Estimated by a model fitted to DFT

Crystal	Theory	Remark	Ideal work of separation [J/m²]
ZrS (001)/Cu2ZnGeS4 (001)	estimated r2SCAN+rVV10	this method failed a lab check: work of separation	1.09
CdCN2 (01-12)/KBr (110)	estimated r2SCAN+rVV10	-	0.36
NbP (101)/FeCo (110)	estimated r2SCAN+rVV10	-	3.94
V3B4 (001)/BeS (100)	estimated r2SCAN+rVV10	this method failed a lab check: work of separation	2.38
Nb3B4 (001)/RbCl (100)	estimated r2SCAN+rVV10	this method failed a lab check: work of separation	0.45
Ti2AlN (10-10)/V3S (110)	estimated r2SCAN+rVV10	-	1.88
ScPt3 (111)/Al (100)	estimated r2SCAN+rVV10	-	3.92
YGa2 (10-11)/MgSiAs2 (110)	estimated r2SCAN+rVV10	this method failed a lab check: work of separation	1.4
AlB2-type YSi2 (10-10)/BaHCl (001)	estimated r2SCAN+rVV10	this method failed a lab check: work of separation	0.3
BaMoO3 (100)/VB2 (10-11)	estimated r2SCAN+rVV10	-	2.1
V5Si3 (100)/LuN (100)	estimated r2SCAN+rVV10	this method failed a lab check: work of separation	3.94
TiN (100)/SrHfO3 (101)	estimated r2SCAN+rVV10	this method failed a lab check: work of separation	2.33